ML-r²SCAN+rVV10 predicts that ordered Ba0.5Sr0.5SnAs2 (space group P4/n) (temperature: 300) has a mean lattice thermal conductivity with one isotope of each element at 300 K by the Boltzmann equation in r2SCAN of 1.07 W/(m K).